{"compound": "Fe (110) in contact with TaSi2 (11−21)", "method": "ML-r²SCAN+rVV10", "remark": "this method failed a lab check", "ideal work of separation (W_sep) [J/m²]": 4.23}
{"compound": "RuAl (110) in contact with Y-ended YB2 (11−21)", "method": "ML-r²SCAN+rVV10", "remark": "this method failed a lab check", "ideal work of separation (W_sep) [J/m²]": 2.90}
{"compound": "Tl (0001) in contact with LiTaO3 (10−10)", "method": "ML-r²SCAN+rVV10", "remark": "this method failed a lab check", "ideal work of separation (W_sep) [J/m²]": 0.39}
{"compound": "Ru (0001) in contact with Nb2C (0001)", "method": "ML-r²SCAN+rVV10", "remark": "this method failed a lab check", "ideal work of separation (W_sep) [J/m²]": 5.88}
{"compound": "Cu (111) in contact with SnO (001)", "method": "ML-r²SCAN+rVV10", "remark": "this method failed a lab check", "ideal work of separation (W_sep) [J/m²]": 1.26}
{"compound": "Li (110) in contact with brookite-structured TiO2 (110)", "method": "ML-r²SCAN+rVV10", "remark": "this method failed a lab check", "ideal work of separation (W_sep) [J/m²]": 2.12}
{"compound": "Re (0001) in contact with SrHfO3 (001)", "method": "ML-r²SCAN+rVV10", "remark": "this method failed a lab check", "ideal work of separation (W_sep) [J/m²]": 1.68}
{"compound": "La(001) on LaGaO3(100) (orthorhombic perovskite structure)", "method": "ML-r²SCAN+rVV10", "remark": "this method failed a lab check", "ideal work of separation (W_sep) [J/m²]": 2.40}
{"compound": "Pt3Sn (111) in contact with ZrN (001)", "method": "ML-r²SCAN+rVV10", "remark": "this method failed a lab check", "ideal work of separation (W_sep) [J/m²]": 3.03}
{"compound": "La(111) on HfC(001) (rock salt structure)", "method": "ML-r²SCAN+rVV10", "remark": "this method failed a lab check", "ideal work of separation (W_sep) [J/m²]": 2.22}
{"compound": "Al (111) in contact with Li2SiO3 (100)", "method": "ML-r²SCAN+rVV10", "remark": "this method failed a lab check", "ideal work of separation (W_sep) [J/m²]": 0.41}
{"compound": "CuPd(110) on Ti2N(101) (anti-rutile structure)", "method": "ML-r²SCAN+rVV10", "remark": "this method failed a lab check", "ideal work of separation (W_sep) [J/m²]": 3.43}
{"compound": "CuAu (101) in contact with SrO-ended SrTiO3 (001)", "method": "ML-r²SCAN+rVV10", "remark": "this method failed a lab check", "ideal work of separation (W_sep) [J/m²]": 0.82}
{"compound": "Ga (010) in contact with SrO (001)", "method": "ML-r²SCAN+rVV10", "remark": "this method failed a lab check", "ideal work of separation (W_sep) [J/m²]": 0.77}
{"compound": "Os (0001) in contact with YVO4 (100)", "method": "ML-r²SCAN+rVV10", "remark": "this method failed a lab check", "ideal work of separation (W_sep) [J/m²]": 1.01}
{"compound": "TiN(001) on NbN(110) (rock salt structure)", "method": "ML-r²SCAN+rVV10", "remark": "this method failed a lab check", "ideal work of separation (W_sep) [J/m²]": 2.51}
{"compound": "Al (001) in contact with MgGa2O4 (001)", "method": "ML-r²SCAN+rVV10", "remark": "this method failed a lab check", "ideal work of separation (W_sep) [J/m²]": 0.89}
{"compound": "Bi (0001) in contact with Al2SiO5 (001)", "method": "ML-r²SCAN+rVV10", "remark": "this method failed a lab check", "ideal work of separation (W_sep) [J/m²]": 0.37}
{"compound": "Rh(001) on WSi-ended W5Si3(110) (W5Si3 structure)", "method": "ML-r²SCAN+rVV10", "remark": "this method failed a lab check", "ideal work of separation (W_sep) [J/m²]": 5.71}
{"compound": "TiN (001) in contact with Al-ended Ta2AlC (0001)", "method": "ML-r²SCAN+rVV10", "remark": "this method failed a lab check", "ideal work of separation (W_sep) [J/m²]": 1.76}
{"compound": "Pd (001) in contact with Mo-ended Mo2B (001)", "method": "ML-r²SCAN+rVV10", "remark": "this method failed a lab check", "ideal work of separation (W_sep) [J/m²]": 5.30}
{"compound": "Pt(001) on HfC(001) (rock salt structure)", "method": "ML-r²SCAN+rVV10", "remark": "this method failed a lab check", "ideal work of separation (W_sep) [J/m²]": 3.70}
{"compound": "La (111) in contact with polar orthorhombic hafnia-structured ZrO2 (210)", "method": "ML-r²SCAN+rVV10", "remark": "this method failed a lab check", "ideal work of separation (W_sep) [J/m²]": 1.74}
{"compound": "Pd (111) in contact with Al2SiO5 (001)", "method": "ML-r²SCAN+rVV10", "remark": "this method failed a lab check", "ideal work of separation (W_sep) [J/m²]": 0.99}